# Properties predicted by machine learning for materials that may not exist (not first-principles results)

Q: What does ML-DFT-HSE06 give for AlCu₂InS₂Te₂ (C2)?
A: The ΔE_f is -0.60 eV/atom.

Task: estimate the ML-r2SCAN+rVV10 result for the SrO-terminated cubic perovskite-type SrTiO₃(001)/Ba(110) interface (remark: this method failed a lab check).
Answer: ideal work of separation 1.04 J/m2

Q: What does ML-DFT-r2SCAN give for BaAu4Ge3 (P4/mmm)?
A: The resistivity ρ at 300 K is 42.0 micro-ohm cm.

Q: What does ML-r2SCAN+rVV10 with HSE06 band edges give for Cd(0001) on LaAlO3(11−20) (rhombohedral perovskite structure)?
A: The Schottky barrier height for electrons is 1.25 eV.

Q: What does ML-r2SCAN with HSE06 band edges give for the point defect Si_B in Al₂B₂BaO₇ (R32) (at the chemical potential limit most favorable to the defect) (remark: further charges may be stable)?
A: The defect formation enthalpy with the Fermi energy at midgap is 2.03 eV.

Q: What does ML-r2SCAN+rVV10 give for a (1 1 0)-oriented lithium indium telluride surface (Pna2₁)?
A: The specific surface energy is 0.39 J/m2.

Q: What does ML-r2SCAN with HSE06's shift give for amorphous aluminum hafnium tungsten oxide (Hf/(Al+Hf+W) = 0.33, W/(Al+Hf+W) = 0.23) (remark: a learned potential made the glass; this method failed a lab check)?
A: The estimated optical gap E_opt from Tauc extrapolation is 4.25 eV.

Q: What does ML-DFT-r2SCAN give for K₃O₈SnTl₃ (R3̄m)?
A: The electron effective mass m* is 0.35 m_e.

Q: What does ML-DFT-r2SCAN give for As₆Be₃TiZr₂ (Pnma)?
A: The estimated E_g is 0.00 eV.

Q: What does ML-r2SCAN with HSE06's shift give for amorphous Ta84Ba10Hf6 oxide (remark: a learned potential made the glass; this method failed a lab check)?
A: The estimated optical gap E_opt from Tauc extrapolation is 4.71 eV.

Task: estimate the ML-DFT-r2SCAN result for Ag₄CrPd₅ (R3̄m).
Answer: estimated E_g 0.00 eV

Q: What does ML-r2SCAN+U give for Cl₄CrNbO₆W₂ (P2₁)?
A: The ΔE_f is -1.97 eV/atom.

Task: estimate the ML-HSE06+SOC result for the Al₀.₆₈₇₅In₀.₃₁₂₅N/Ga₀.₂₅Al₀.₇₅N heterojunction, pseudomorphic on AlN(0001) (remark: this method failed a lab check).
Answer: ΔE_v (first layer relative to the second layer) 0.71 eV

Task: estimate the ML-r2SCAN+rVV10 result for amorphous Hf-Sn-O (cation ratio Hf:Sn = 56:44) (remark: a learned potential made the glass).
Answer: energy of formation from the elements -2.83 eV/atom

Q: What does ML-r2SCAN+rVV10 give for a bilayer of HfNI (remark: this method failed a lab check)?
A: The W_sep is 0.277 J/m2.

Q: What does ML-r2SCAN+rVV10 give for the Hf-terminated orthorhombic perovskite-type SrHfO₃(101)/Tl(0001) interface (remark: this method failed a lab check)?
A: The ideal work of separation is 0.66 J/m2.